Surrogate-model predictions

With estimated HSE06, we obtain for Li occupying one Zr site paired with Ag occupying one Zr site at nearest-neighbour distance in monoclinic ZrO2 an association energy for Ag_Zr(-1) + Li_Zr(0) → Ag_Zr–Li_Zr(-1) of 1.16 eV.

Calculations on the interstitial Hf atom with charge +4 in zircon, ZrSiO4 with ML-estimated r2SCAN yield an energy barrier for diffusion (excluding formation) of 1.09 eV.

With ML-estimated HSE06, we obtain for F on O's site next to La on Hf's site in monoclinic HfO2 a binding energy (positive if they attract) (between neutral defects) of 5.35 eV.

With ML-estimated r2SCAN, we obtain for mobile interstitial Mn with charge +1 in zinc-blende CdTe a rate-limiting migration barrier of 0.45 eV.

Calculations on the S_O-F_i complex in α-quartz SiO2 [P3221] with ML-estimated HSE06 yield a binding energy at E_F = the valence band's top of 2.83 eV.

With estimated r2SCAN, we obtain for Cl migration by the vacancy mechanism in GaAs [F-43m] (zinc-blende, on As's site, paired with a vacancy of As, charge -1) an energy barrier for diffusion (excluding formation) of 2.71 eV.

With ML-estimated HSE06, we obtain for the nearest-neighbour configuration of one Ba atom in place of a host Ga atom and Ca at a site normally held by Ga in beta-Ga2O3 an energy gain upon Ba_Ga(+1) + Ca_Ga(-1) → Ba_Ga–Ca_Ga(0) of 0.88 eV.

Calculations on a nearest-neighbor pair of a Ta_Hf substitution and barium replacing a zirconium atom in HfZrO4 [Pc] (an ordered alloy) with estimated HSE06 (remark: shallow levels aren't counted) yield a -2/-3 transition level relative to the CBM (downward) of 0.3 eV.

With ML-estimated HSE06, we obtain for the nearest-neighbour pair of a single Sc atom replacing C and the In_Si substitutional defect in 4H-SiC a binding energy of the pair in charge state -1 of 0.45 eV.

Calculations on W_Zn bound to a nearest-neighbour Zn vacancy in the 0 charge state in ZnSe (zinc-blende) with estimated r2SCAN yield a diffusion barrier of 1.88 eV.

Calculations on the Be_Al-Ge_Al complex in α-Al2O3 with ML-estimated HSE06 yield a neutral complex dissociation energy of 5.48 eV.

With estimated r2SCAN, we obtain for interstitially diffusing S with charge +2 in AlN [P63mc] (wurtzite) an energy barrier for diffusion (excluding formation) of 1.6 eV.

With ML-estimated HSE06, we obtain for a complex of a Li atom occupying a Si site and a Zn atom occupying a Si site in β-Si3N4 [P63/m] a binding energy when E_F lies at the valence band's top of 1.35 eV.

With ML-estimated HSE06, we obtain for a single Li atom replacing Al directly beside one Be atom in place of a host Al atom in zinc-blende AlAs [F-43m] (remark: shallow levels aren't counted) a thermodynamic charge transition level (0/-1) from the valence band of 0.15 eV.

Calculations on the nearest-neighbour configuration of an extra Na atom between lattice sites and the Sn-on-C substitution in cubic diamond (C) with ML-HSE06 yield a binding energy with pair and constituents neutral of 0.03 eV.

Calculations on the Mo_Zn-Si_Zn pair in wurtzite ZnO with ML-HSE06 yield a complex binding energy, Mo_Zn(+3) + Si_Zn(+2) → Mo_Zn–Si_Zn(+5) of -2.24 eV.

Calculations on Cr atom at an interstitial site with charge +2 in CaF2 (fluorite-type) with surrogate r2SCAN yield a diffusion barrier of 1.89 eV.

Calculations on the 1NN complex of Zr substituting for Ga with substitutional Sn on the Ga site in wurtzite GaN with ML-predicted HSE06 yield a binding energy of the neutral pair of -0.28 eV.

With surrogate r2SCAN, we obtain for interstitial C atoms, q = +2 in Sc2O3 [Ia-3] (bixbyite) a hopping barrier for long-range diffusion of 1.87 eV.

Calculations on Mo migration by the vacancy mechanism in SnO2 [P42/mnm] (rutile, on Sn's site, paired with a vacancy of Sn, charge -2) with ML-estimated HSE06 yield an energy barrier for diffusion (excluding formation) of 3.86 eV.

With ML-estimated HSE06, we obtain for a La_Ga substitution beside Ba on the In site in crystalline InGaZnO4, with Ga and Zn ordered in rows (remark: shallow levels aren't counted) a thermodynamic +1/0 level above the valence band of 0.57 eV.

With estimated HSE06, we obtain for an extra Li atom between lattice sites as a nearest neighbour of substitutional Sc on the Mg site in MgO [Fm-3m] (remark: shallow levels aren't counted) a thermodynamic charge transition level (+2/+1) from the valence band of 5.65 eV.

With ML-predicted HSE06, we obtain for interstitial Se with charge +2 in InGaAs2 [P-4m2] (ordered zinc-blende) a migration energy of 0.97 eV.

Calculations on Cd occupying one In site with the C-on-O substitution as its nearest neighbour in bixbyite In2O3 with ML-estimated HSE06 yield a binding energy associated with C_O(+6) + Cd_In(-1) → C_O–Cd_In(+5) of 3.37 eV.

Calculations on hafnium replacing a molybdenum atom next to lanthanum substituting for molybdenum in bulk 2H-MoS2 with surrogate HSE06 yield a binding energy when E_F lies at the valence band's top of 0.78 eV.

With estimated HSE06, we obtain for a B atom occupying a Si site paired with Pd in place of one Si atom in silicon a pair binding energy (B_Si(-1) + Pd_Si(0) → B_Si–Pd_Si(-1)) of 0.1 eV.

With estimated HSE06, we obtain for the Ge_i-K_i pair in quartz-type GeO2 a complex binding energy for total charge +1 of 1.38 eV.

Calculations on the Sr-on-B substitution next to the Mg_B substitutional defect in cubic BN with ML-estimated HSE06 (remark: shallow levels aren't counted) yield a ε(0/-1) − E_V of 1.88 eV.

With ML-predicted HSE06, we obtain for Ti migration by the interstitial mechanism in ZnS [F-43m] (zinc-blende, charge +2) a migration barrier of 1.31 eV.

With surrogate HSE06, we obtain for a complex of fluorine at an oxygen site and a beryllium interstitial in litharge-type SnO an energy gain upon F_O(+1) + Be_i(+2) + 2 e⁻ → F_O–Be_i(+1) of -0.27 eV.